Approximate values from a learned model for known or invented materials

When orthorhombic ordered Sr1.5Ca0.5Si (Ibam) is calculated with ML-DFT (r2SCAN), the estimated band-gap deformation potential dE_g/d ln V is 2.39 eV.